# Estimates from a network trained on simulations for materials that may not exist

| formula | method | remark | E [GPa] |
|---|---|---|---|
| non-crystalline Hf0.95Zn0.05O1.209N0.494 | ML-r²SCAN+rVV10 | a learned potential made the glass | 160 |
| amorphous Mo55Ge33Ti12 oxide | ML-r²SCAN+rVV10 | a learned potential made the glass | 44.2 |
| non-crystalline N34Se66 (density 2.775 g/cm³) | ML-r²SCAN+rVV10 | a learned potential made the glass | 44.3 |
| non-crystalline Sb21Ta19Se55Te5 | ML-r²SCAN+rVV10 | a learned potential made the glass | 28.2 |
| non-crystalline 35.8Al2O3-37.4SiO2-14.6La2O3-12.2Y2O3 (mol%) | ML-r²SCAN+rVV10 | a learned potential made the glass | 99 |
| amorphous Ge62Zr18Bi13K7 oxide | ML-r²SCAN+rVV10 | a learned potential made the glass | 57 |
| amorphous Hf70Al20Ti10 oxide | ML-r²SCAN+rVV10 | a learned potential made the glass | 150 |
| non-crystalline 51SiO2-49GeO2 (mol%) | ML-r²SCAN+rVV10 | a learned potential made the glass | 55 |
| a-Co72Zr18Ti10 | ML-r2SCAN meta-GGA | a learned potential made the glass; the modulus is about 15% above a fully relaxed glass's | 130 |
| non-crystalline 22.9Al2O3-43.1MgO-16B2O3-18.1TiO2 (mol%) | ML-r²SCAN+rVV10 | a learned potential made the glass | 107 |
| amorphous Nb48Sn14Se24S14 | ML-r²SCAN+rVV10 | a learned potential made the glass | 77 |
| non-crystalline Sb39Ge7S47Se7 | ML-r²SCAN+rVV10 | a learned potential made the glass | 20.3 |
| non-crystalline 70.9ZrO2-16.3Bi2O3-12.8MgO (mol%) | ML-r²SCAN+rVV10 | a learned potential made the glass | 100 |
| non-crystalline As9Se72Te11S8 | ML-r²SCAN+rVV10 | a learned potential made the glass | 13.1 |
| non-crystalline 67.5ZnO-12In2O3-8.4Ga2O3-12MgO (mol%) | ML-r²SCAN+rVV10 | a learned potential made the glass | 100 |
| amorphous Mo41La30Zr29 oxynitride with 39% N | ML-r²SCAN+rVV10 | a learned potential made the glass | 103 |